Estimated by a model fitted to DFT

The Sr_Ga–Fe_Ga center in wurtzite GaN (P6_3mc) was studied in surrogate HSE06 hybrid DFT, where its binding energy (positive if they attract) (Fe_Ga(0) + Sr_Ga(0) → Fe_Ga–Sr_Ga(0)) equals 0.41 eV. Within ML-HSE06 hybrid DFT, the Cr_i–Ti_Al center in alpha-Al2O3 is found to have a binding energy (positive if they attract) (Ti_Al(+1) + Cr_i(+2) → Ti_Al–Cr_i(+3)) of -0.74 eV.